Q: What does ML-r²SCAN+rVV10 with HSE06 band edges give for the CeO2(110)/Si(110) interface?
A: The valence band discontinuity ΔE_v (positive if higher in CeO2) is -2.30 eV.